These calculated values have been blurred a little, so none is exact.

For reference, the approximate r2SCAN+rVV10 with HSE06 band edges conduction offset (film less substrate) for Pnma ScAlO3(100) on Pca21 HfO2(110) is about -0.1 eV.
Within the approximate r2SCAN+rVV10 with HSE06 band edges approximation, the conduction offset (film less substrate) for R-3c Al2O3(01-12) on P-1 Ca2V2O7(100) takes the value 3.8 eV.
Modelling orthorhombic Bi₂TeO₅(100) grown on cubic Cu₃TaSe₄(110) with approximate r2SCAN+rVV10 with HSE06 band edges, one finds that the conduction offset (film less substrate) is -0.68 eV.
Modelling monoclinic Ba₂ZnO₃(001) grown on cubic Ge(100) with approximate r2SCAN+rVV10 with HSE06 band edges, one finds that the conduction offset (film less substrate) is 1.01 eV.
If approximate r2SCAN+rVV10 with HSE06 band edges is used for mullite-type Bi₂Al₄O₉(100) grown on tetragonal LaCuOSe(102), the resulting conduction offset (film less substrate) is about -1.45 eV.
With approximate r2SCAN+rVV10 with HSE06 band edges, the conduction offset (film less substrate) for cubic MgAl₂O₄(110) grown on tetragonal InGaSb₂(100) [zincblende (110)] is 3.70 eV.
Note that the approximate r2SCAN+rVV10 with HSE06 band edges conduction offset (film less substrate) for orthorhombic AlInN₂(110) [wurtzite (10-10)] grown on orthorhombic Rb₂P₃(111) is about -0.6 eV.
